Estimated by a model fitted to DFT

crystal	symmetry	case	functional	migration barrier [eV]
yttrium(III) oxide	Ia-3, no. 206	Co_i migration, bixbyite, 2+ charge state	estimated r2SCAN	1.15
carborundum	P63mc, no. 186	V_C-mediated Ba_C diffusion, 4H, 2+ charge state	ML-r2SCAN	5.27